Estimated by a model fitted to DFT

{"compound": "Os(0001) on MoC(10−11) (tungsten carbide structure)", "method": "surrogate r2SCAN+rVV10", "remark": "this method has passed no lab check, and failed one on pairs that react", "work of separation [J/m^2]": 4.8}
{"compound": "tetragonal LaOF(001) grown on orthorhombic Sr2Nb2O7(010)", "method": "surrogate r2SCAN+rVV10", "work of separation [J/m^2]": 0.91}
{"compound": "Fm-3m Al(100) on C2/m TaSb2(001)", "method": "surrogate r2SCAN+rVV10", "work of separation [J/m^2]": 2.59}
{"compound": "tetragonal VNi3(112) grown on monoclinic BiO2(111)", "method": "surrogate r2SCAN+rVV10", "remark": "this method failed a lab check: work of separation", "work of separation [J/m^2]": 4.53}
{"compound": "rhombohedral Bi(0001) grown on cubic CoSi2(110)", "method": "surrogate r2SCAN+rVV10", "work of separation [J/m^2]": 1.06}
{"compound": "cubic Pd(110) grown on rhombohedral PdCoO2(0001)", "method": "surrogate r2SCAN+rVV10", "work of separation [J/m^2]": 3.65}
{"compound": "orthorhombic Pd3Te2(110) grown on orthorhombic MoP2(010)", "method": "surrogate r2SCAN+rVV10", "work of separation [J/m^2]": 1.69}
{"compound": "cubic AuZn(100) grown on cubic Ti3InN(100)", "method": "surrogate r2SCAN+rVV10", "work of separation [J/m^2]": 2.74}